According to ML-r2SCAN meta-GGA, V6CTe5 (C2/m) has a Drude plasma frequency of 0.87 eV. At the ML-r²SCAN+rVV10 with HSE06 band edges level, a film of strontium indate (001) on lead sulfide (100), coincidence cell 2 shows a valence band offset of SrIn2O4 with respect to PbS of -2.67 eV. At the ML-r²SCAN+rVV10 level, V2Zn(01-13) surface (P-3m1) shows a work function φ of 4.30 eV. At the ML-HSE06 hybrid DFT level, Mg3TlZn15AgS20 (P-1) shows an estimated band gap of 1.87 eV. According to ML-r²SCAN+rVV10 with HSE06 band edges, Mn on Cd's site in CdZn3Se4 (P-4m2) (in the growth that favours it most) (remark: further charges may be stable) has a formation energy for E_F in the middle of the band gap of -0.15 eV. According to ML-r²SCAN, quasi-harmonic to first order, YReTe (Imma) has an α_V/3 at room temperature (r2SCAN) of 9.2 10⁻⁶/K. According to ML-HSE06 + spin-orbit coupling, the GaAs1−xSbx (x = 0.4375)–InxGa1−xP (x = 0.8125) heterointerface (substrate: GaAs(001)) (remark: this method failed a lab check) has a conduction band offset of In0.8125Ga0.1875P with respect to GaAs0.5625Sb0.4375 of -0.23 eV. At the ML-r²SCAN with HSE06 band edges level, Cs_i in CsAgF6 (Pa-3) (in the growth that favours it most) (remark: further charges may be stable) shows a formation energy for E_F in the middle of the band gap of 0.69 eV.